ML-r2SCAN meta-GGA predicts that AgAu5 [P-62m] has a plasmonic quality −ε1/ε2 at 633 nm of 3.96. ML-r2SCAN meta-GGA predicts that CaAu5 [P6/mmm] has a plasmonic quality −ε1/ε2 at 633 nm of 0.77. ML-r2SCAN meta-GGA predicts that Sr3Rh2Ir7 [R-3m] has a plasmonic quality −ε1/ε2 at 633 nm of 0.51. ML-r2SCAN meta-GGA predicts that Y2Rh4BGa3 [P-4m2] has a plasmonic quality −ε1/ε2 at 633 nm of 0.11. ML-r2SCAN meta-GGA gives VN3 [Amm2] a plasmonic quality −ε1/ε2 at 633 nm of 0.04. ML-r2SCAN meta-GGA gives LaIrRh2Al4 [R-3m] a plasmonic quality −ε1/ε2 at 633 nm of 0.06. ML-r2SCAN meta-GGA predicts that Er6Rh2Si [Immm] has a plasmonic quality −ε1/ε2 at 633 nm of 0.05. ML-r2SCAN meta-GGA predicts that Ca2MnPt3Ge4 [P-4m2] has a plasmonic quality −ε1/ε2 at 633 nm of 0.39. ML-r2SCAN meta-GGA gives ZrCuAgZn [F-43m] a plasmonic quality −ε1/ε2 at 633 nm of 0.12. ML-r2SCAN meta-GGA gives La5AgAl2 [I4/mcm] a plasmonic quality −ε1/ε2 at 633 nm of 0.55. ML-r2SCAN meta-GGA predicts that Zr2Mn3Ir [P6_3/mmc] has a plasmonic quality −ε1/ε2 at 633 nm of 0.04. ML-r2SCAN meta-GGA gives SrAu11Zr [C2/m] a plasmonic quality −ε1/ε2 at 633 nm of 0.45. ML-r2SCAN meta-GGA predicts that RhSbMgZn [F-43m] has a plasmonic quality −ε1/ε2 at 633 nm of 0.05. ML-r2SCAN meta-GGA gives L12 ThIn3 a plasmonic quality −ε1/ε2 at 633 nm of 0.52. ML-r2SCAN meta-GGA predicts that Mg2Co2Al3 [C2/m] has a plasmonic quality −ε1/ε2 at 633 nm of 0.08. ML-r2SCAN+rVV10 gives Cs9InO4 [I4/mcm] a plasmonic quality −ε1/ε2 at 633 nm of 0.12. ML-r2SCAN meta-GGA predicts that Ca2TaRh8 [C2/m] has a plasmonic quality −ε1/ε2 at 633 nm of 0.39. ML-r2SCAN meta-GGA predicts that Ba2Pd4SnSb3 [P-4m2] has a plasmonic quality −ε1/ε2 at 633 nm of 0.73. ML-r2SCAN meta-GGA gives AmIrH6 [R-3m] a plasmonic quality −ε1/ε2 at 633 nm of 0.00. ML-r2SCAN meta-GGA predicts that Hf2OsB2 [Pnnm] has a plasmonic quality −ε1/ε2 at 633 nm of 0.01. ML-r2SCAN meta-GGA predicts that BaPd6Au5 [Immm] has a plasmonic quality −ε1/ε2 at 633 nm of 0.16. ML-r2SCAN meta-GGA predicts that Ag4SbIn [P4/mmm] has a plasmonic quality −ε1/ε2 at 633 nm of 0.65. ML-r2SCAN meta-GGA gives Ba2Ag6InGa [C2/m] a plasmonic quality −ε1/ε2 at 633 nm of 0.72. ML-r2SCAN meta-GGA gives Tb5NiPb3 [P6_3/mcm] a plasmonic quality −ε1/ε2 at 633 nm of 0.00.